According to ML-r2SCAN, DyInO₃ [No. 148] (temperature: 300) has a direction-averaged phonon thermal conductivity of the isotopically pure crystal at 300 K from the Boltzmann transport equation with r2SCAN of 10.6 W/(m K). According to ML-r2SCAN, HoCuO₂ [No. 166] (at 300 kelvin) has an isotopically pure lattice thermal conductivity of 19.9 W/(m K).